ML-DFT-r2SCAN gives triclinic As12Mg5O36Pt (space group No. 2) a static εr of 10.0.

ML-DFT-HSE06 gives Bi2Si3Te9 (space group P63/m) a static εr of 18.6.

ML-r2SCAN and r2SCAN+rVV10 gives triclinic CHO (space group No. 2) a static εr of 4.17.

ML-DFT-HSE06 gives orthorhombic O6Po2Si (space group No. 41) a static εr of 25.7.

ML-DFT-HSE06 gives tetragonal O26Sc9Ta2V3 (space group No. 141) a static εr of 28.2.

ML-r2SCAN+rVV10 and HSE06 predicts that triclinic Ca3K9Pa4Se16 (space group No. 2) has a static εr of 10.8.

ML-DFT-r2SCAN gives monoclinic Ag3S6Sr2U (space group No. 12) a static εr of 18.7.

ML-DFT-r2SCAN gives triclinic CaO4Te (space group No. 2) a static εr of 10.0.

ML-PBEsol+U gives hexagonal Cl3O12Y (space group No. 176) a static εr of 6.41.

ML-r2SCAN, with HSE06's ε∞ predicts that orthorhombic CoCu2O7Ra2Y (space group No. 47) has a static εr of 17.6.

ML-r2SCANh predicts that LaBi3V4O16 (space group C222) has a static εr of 37.4.

ML-r2SCAN+U and HSE06 predicts that tetragonal F8KNp (space group No. 129) has a static εr of 6.7.

ML-DFT-r2SCAN predicts that triclinic AlCsH2Mg3O12Si3 (space group No. 1) has a static εr of 5.47.

ML-r2SCAN and HSE06 gives LaGd8Cr7O24 (space group P1) a static εr of 18.9.

ML-DFT-r2SCAN gives TiS2 (space group P3121) a static εr of 39.8.

ML-DFT-r2SCAN predicts that Cs2K3Sb5W5O30 (space group Ima2) has a static εr of 17.3.

ML-r2SCAN+U+rVV10 predicts that hexagonal Ge5Mo3O25Se2 (space group No. 176) has a static εr of 8.7.

ML-DFT-r2SCAN predicts that orthorhombic O3SeZn (space group No. 62) has a static εr of 15.9.

ML-r2SCAN+U and HSE06 predicts that cubic CoCr2O4 (space group No. 227) has a static εr of 9.4.

ML-r2SCAN and r2SCAN+rVV10 gives tetragonal At2BrI3Y2 (space group No. 123) a static εr of 7.0.

ML-r2SCAN and r2SCAN+rVV10 predicts that triclinic C6H5N5 (space group No. 2) has a static εr of 4.03.

ML-DFT-r2SCAN predicts that TbAsS (space group P213) has a static εr of 19.9.

ML-r2SCAN and HSE06 gives RbMnBi (space group P4/nmm) a static εr of 11.0.

ML-r2SCAN and r2SCAN+rVV10 gives Tl5PS4F2 (space group Amm2) a static εr of 22.5.

ML-DFT-r2SCAN gives KYO2 (space group R-3m) a static εr of 13.2.

ML-r2SCANh gives tetragonal AgGaS2 (space group No. 122) a static εr of 8.5.

ML-DFT-r2SCAN gives orthorhombic CrFe2O6 (space group No. 41) a static εr of 15.9.

ML-DFT-HSE06 gives monoclinic Mo2Se8Zr (space group No. 15) a static εr of 11.7.

ML-DFT-r2SCAN predicts that monoclinic Bi2Ge2O16W3 (space group No. 15) has a static εr of 26.9.

ML-DFT-r2SCAN predicts that monoclinic Al3Ca5F2KO9 (space group No. 8) has a static εr of 12.4.

ML-r2SCAN and HSE06 gives triclinic AcMoN3 (space group No. 2) a static εr of 23.1.

ML-r2SCAN and r2SCAN+rVV10 gives Mg(H2PaO3)2·H2O (space group P-1) a static εr of 11.9.